ML-estimated elastic stiffness c_12 [O0.49Sb2.51P] = 37 GPa